Estimates for ideal, clean interfaces

Q: What does estimated r²SCAN+rVV10 give for Ibam V6Si5(010) on Fm-3m Cs2ZrCl6(100) (remark: this method failed a lab check: work of separation)?
A: The work of interfacial separation is 0.3 J/m^2.

Q: What does estimated r²SCAN+rVV10 give for orthorhombic MoO₃(100) on top of tetragonal XeIF₇(001)?
A: The work of interfacial separation is 0.1 J/m^2.

Task: estimate the estimated r²SCAN+rVV10 result for P21/m HfTe3(001) on P-4m2 HgCdTe2(100) [zincblende (110)] (remark: this method failed a lab check: work of separation).
Answer: work of interfacial separation 0.2 J/m^2

Q: What does estimated r²SCAN+rVV10 give for body-centered cubic Mo(110) on top of B2 NdZn(100)?
A: The work of interfacial separation is 3.5 J/m^2.

Task: estimate the estimated r²SCAN+rVV10 result for hexagonal MoN(101̄1) on top of orthorhombic HfGeTe₄(010) (remark: this method failed a lab check: work of separation).
Answer: work of interfacial separation 1.1 J/m^2

Task: estimate the estimated r²SCAN+rVV10 result for cubic GeTe(110) on top of monoclinic Cu₂SiS₃(010).
Answer: work of interfacial separation 0.4 J/m^2

Q: What does estimated r²SCAN+rVV10 give for D03 Fe₃Si(100) on top of cubic SrTiO₃(110) (remark: this method failed a lab check: work of separation)?
A: The work of interfacial separation is 1.9 J/m^2.

Q: What does estimated r²SCAN+rVV10 give for Mo(110) on YB6(111) (calcium hexaboride structure) (remark: this method has passed no lab check, and failed one on pairs that react)?
A: The work of separation (WoS) is 3.6 J/m^2.

Task: estimate the estimated r²SCAN+rVV10 result for Fm-3m ZrC(100) on R-3m KPrS2(10-14) (remark: this method failed a lab check: work of separation).
Answer: work of interfacial separation 0.6 J/m^2

Q: What does estimated r²SCAN+rVV10 give for cubic YH₂(111) on top of hexagonal Co(0001)?
A: The work of interfacial separation is 2.4 J/m^2.

Q: What does estimated r²SCAN+rVV10 give for rhombohedral NaYS₂(101̄1) on top of orthorhombic GeSe(100)?
A: The work of interfacial separation is 0.4 J/m^2.

Task: estimate the estimated r²SCAN+rVV10 result for the RuAl(110)/CoSi(001) (FeSi structure) interface (remark: this method has passed no lab check, and failed one on pairs that react).
Answer: work of separation (WoS) 4.2 J/m^2

Task: estimate the estimated r²SCAN+rVV10 result for α-Al(100) on top of orthorhombic Cd₂GeAs₄(001) (remark: this method failed a lab check: work of separation).
Answer: work of interfacial separation 0.9 J/m^2

Task: estimate the estimated r²SCAN+rVV10 result for tetragonal NbTe₄(111) on top of hexagonal Re(101̄0).
Answer: work of interfacial separation 2.8 J/m^2

Task: estimate the estimated r²SCAN+rVV10 result for L12 ScRh₃(100) on top of FeB-type ZrGe(110).
Answer: work of interfacial separation 4.2 J/m^2

Q: What does estimated r²SCAN+rVV10 give for I4/mmm Sr2ZnN2(001) on Fm-3m ThO2(110)?
A: The work of interfacial separation is 1.7 J/m^2.

Task: estimate the estimated r²SCAN+rVV10 result for L12 Ni₃Si(100) on top of cubic PbSe(100) (remark: this method failed a lab check: work of separation).
Answer: work of interfacial separation 2.2 J/m^2

Q: What does estimated r²SCAN+rVV10 give for P-6m2 NbN(10-10) on I41/amd WB(112)?
A: The work of interfacial separation is 2.6 J/m^2.

Task: estimate the estimated r²SCAN+rVV10 result for orthorhombic SrZrO₃(001) on top of cubic CsPbCl₃(100).
Answer: work of interfacial separation 0.9 J/m^2

Q: What does estimated r²SCAN+rVV10 give for A15 Nb₃Au(100) on top of orthorhombic CaAg(001)?
A: The work of interfacial separation is 2.3 J/m^2.

Task: estimate the estimated r²SCAN+rVV10 result for the Cu(001)/LiCl(001) (rock salt structure) interface (remark: this method failed a lab check: a work of adhesion's change between two substrates).
Answer: work of separation (WoS) 0.4 J/m^2

Task: estimate the estimated r²SCAN+rVV10 result for the Pt(001)/LiTaO₃(112̄0) (lithium niobate structure) interface (remark: this method failed a lab check: a work of adhesion's change between two substrates).
Answer: work of separation (WoS) 1.2 J/m^2

Task: estimate the estimated r²SCAN+rVV10 result for Fm-3m ErAs(100) on P63/mmc MoSe2(0001) (remark: this method failed a lab check: work of separation).
Answer: work of interfacial separation 0.5 J/m^2

Task: estimate the estimated r²SCAN+rVV10 result for CsCl-type ErMg(100) on top of cubic ZnGa₂O₄(100) (remark: this method failed a lab check: work of separation).
Answer: work of interfacial separation 4.2 J/m^2